Estimated by a model fitted to DFT

TiSi2(001) [Fddd]/rhombohedral PdCoO2(01-15) interface; ML-r2SCAN+rVV10; work of separation 3.57 J/m²